| crystal | space group | system | method | remark | result |
|---|---|---|---|---|---|
| Ga4MgO7 | #15 | at 300 K | ML-r2SCAN | - | median lifetime (heat carriers) 11 ps |
| PaLi2Br6 | #162 | - | ML-r2SCAN+rVV10 | - | distance to the next valence band 1.69 eV |
| MoGd6O12 | #148 | - | ML-r2SCAN | - | electron density of states mass 12 m_e |
| In7Mn4BaS4O24 | #12 | at 300 K | ML-r2SCAN+U | - | lattice thermal diffusivity 0.9 mm²/s |
| IrNiCo9Se12 | #146 | - | ML-r2SCAN | - | elastic constant (C44) 49 GPa |
| Bi2NiZrO6 | P21/c | - | ML-r2SCAN+U | - | largest spin moment within a sphere 1.7 μB |
| BaBiTe2I | #12 | - | ML-r2SCAN+rVV10 and r2SCAN | - | electron polaron mass 0.5 m_e |
| Fe(110)/ZrC(001) (rock salt type) interface | - | - | ML-r2SCAN+rVV10 | this method failed a lab check | work of adhesion (at most twice the metal's surface energy) 3.2 J/m² |